ML estimates for real and hypothetical materials (not calculations).

With ML-r²SCAN+rVV10, we obtain for NpRb₂Br₆ (space group P4₂/mnm, no. 136) an electron eff. mass (ab plane) of 20.2 m₀. With ML-r²SCAN+rVV10, we obtain for Cs2ErInBr6 (space group I4/m) an electron eff. mass (ab plane) of 0.97 m₀. Calculations on CaMnB₂O₆ (space group R-3, no. 148) with ML-r2SCAN yield an electron eff. mass (ab plane) of 5.1 m₀. Calculations on CaSiTeO₆ (space group P312, no. 149) with ML-r2SCAN yield an electron eff. mass (ab plane) of 0.56 m₀.